# Predictions of a model fitted to DFT for possibly hypothetical materials (not first-principles results)

Ga2Ru [I2_13]; ML-r2SCAN, quasi-harmonic to first order; average linear CTE at 300 K (r2SCAN): 9.3 10⁻⁶/K
CaBa5 [P4/mmm]; ML-r2SCAN; ΔEf: 0.01 eV atom⁻¹
In6ZnMg2Si3N12 [P2_1]; ML-r2SCAN; hole effective mass: 1.79 m0
ordered W0.5Mo0.5S2 [Amm2], Li(i) defect; ML-HSE06 (remark: further charges may be stable); E(+/0) - E_VBM: 1.41 eV
IrBi2O5 [C2/m]; ML-r2SCAN; mean linear CTE at 300 K: 8.0 10⁻⁶/K
amorphous (SiO2)0.568(WO3)0.379(Al2O3)0.053; ML-r2SCAN+rVV10 (remark: a learned potential made the glass); ΔE_form: -2.62 eV atom⁻¹
InSbTe [Pnma], N on Sb's site; ML-r2SCAN+rVV10 with HSE06 band edges (remark: further charges may be stable); E(0/−) - E_VBM: 0.90 eV
Li4SiSnSe2N8 [Pmn21]; ML-r2SCAN; compression modulus: 98 GPa